Estimates for ideal, clean interfaces

ML-predicted r2SCAN+rVV10 run on Pm-3m CoAl(110) on Pnma Ca2Ge(001) (remark: this method failed a lab check: work of separation) finished: ideal work of separation = 1.72 J/m²
ML-predicted r2SCAN+rVV10 run on cubic CaO(100)/cubic Li3Sb(100) interface finished: ideal work of separation = 0.95 J/m²